According to ML-r²SCAN, CuGeAsS (I212121, orthorhombic) has an orientation-averaged linear expansion coefficient α(300 K) of 9 ppm/K. According to ML-r²SCAN, the (102) Ni2CuGa surface (P4/mmm, tetragonal) has a surface energy per unit area of 1.8 J/m². According to ML-DD-RSH-CAM, a praseodymium monovacancy (VPr) in Pr3GaO6 (Cmc21, orthorhombic) (remark: further charges may be stable; 4f levels left out) has an acceptor ionization energy (−/0) of 2.5 eV. According to ML-HSE06, SrYAuTe3 (P-1, triclinic) has an estimated bandgap of 1.1 eV.